Properties predicted by machine learning:

Formula; Symmetry; Case; Functional; Remark; Trap depth Ec − Et (-/0) [eV]
Sc2O3; Ia-3; substitutional Mg impurity at the Sc site (Mg_Sc); ML-HSE06; further charges may be stable; 4.81
Sc2S3; P-1; substitutional Mg impurity at the Sc site (Mg_Sc); ML-HSE06; further charges may be stable; 2.19
Y3ONS2; C2/m; substitutional Al impurity at the Y site (Al_Y); ML-r2SCAN with HSE06 band edges; further charges may be stable; 0.04
Ba3In2As4; C2/c; As interstitial (As_i); ML-r2SCAN+rVV10 with HSE06 band edges; further charges may be stable; 0.88
Be6SiC4; R3m; substitutional As impurity at the C site (As_C); ML-HSE06; further charges may be stable; 0.01
Cu2ZrFeTeS3; C2221; Cu vacancy (V_Cu); ML-r2SCAN with HSE06 band edges; further charges may be stable; 1.34
ordered Hg0.25Cd0.75Te; P-4m2; substitutional Li impurity at the Cd site (Li_Cd); ML-r2SCAN+rVV10 with HSE06 band edges; further charges may be stable; 1.07
Se; P3121; substitutional N dopant (N_Se); ML-r2SCAN+rVV10 with HSE06 band edges; further charges may be stable; 0.89
K2GdGaO4; P-3m1; K vacancy (V_K); ML-r2SCAN with HSE06 band edges; further charges may be stable; 3.72
Ba2MgBi2; Cmc21; C on Bi's site; ML-r2SCAN+rVV10 with HSE06 band edges; further charges may be stable; 0.49
Y3AlO6; Cmc21; Y vacancy (V_Y); ML-r2SCAN with HSE06 band edges; further charges may be stable; 4.65
ZnGa2SiAs4; I-42m; substitutional C impurity at the As site (C_As); ML-r2SCAN with HSE06 band edges; further charges may be stable; 1.68
Si; P63/mmc; substitutional N dopant (N_Si); ML-r2SCAN with HSE06 band edges; further charges may be stable; 0.29
low-temperature Ru2Ge3; -; substitutional In impurity at the Ge site (In_Ge); ML-DD-RSH-CAM; further charges may be stable; 0.85
NaBeP; P4/nmm; substitutional Pt impurity at the Be site (Pt_Be); ML-r2SCAN with HSE06 band edges; further charges may be stable; 0.91
ThOSe; P213; substitutional vanadium impurity at the Th site; ML-r2SCAN with HSE06 band edges; further charges may be stable; 2.20
Ba4P2S; I-42d; S vacancy (V_S); ML-r2SCAN with HSE06 band edges; further charges may be stable; 0.01
Ga2ZrO4F2; Pnma; substitutional Cl impurity at the O site (Cl_O); ML-HSE06; further charges may be stable; 0.71
GaOF; R-3m; N on O's site; ML-HSE06; further charges may be stable; 2.28
Sr2Bi2O2Se3; C2/m; P on Bi's site; ML-HSE06; further charges may be stable; 0.24
ordered AgIn0.5Al0.5Te2; I-4; substitutional N impurity at the Te site (N_Te); ML-DD-RSH-CAM; further charges may be stable; 1.59
Zn2Sn2AsP3; C2; As vacancy; ML-DD-RSH-CAM; further charges may be stable; 0.57
K4CdNp3O12; Im-3m; Np-on-K antisite defect (Np_K); ML-HSE06; further charges may be stable; 0.41
Ag2SnTeS2; Imm2; substitutional Nb impurity at the Sn site (Nb_Sn); ML-r2SCAN+rVV10 with HSE06 band edges; further charges may be stable; 0.01